Output of a DFT surrogate for materials that may not exist (not simulated directly)

At the ML-HSE06 + SOC level, InAs0.875Sb0.125/Al0.5625Ga0.4375As0.125Sb0.875 on GaSb(001) (remark: this method failed a lab check) shows a valence-band offset (InAs0.875Sb0.125 minus Al0.5625Ga0.4375As0.125Sb0.875) of -0.17 eV.
According to ML-HSE06 + SOC, the In0.125Al0.8125Ga0.0625N/AlN heterojunction, (0001) orientation, at the in-plane lattice constant of AlN (remark: this method failed a lab check) has a valence-band offset (In0.125Al0.8125Ga0.0625N minus AlN) of 0.37 eV.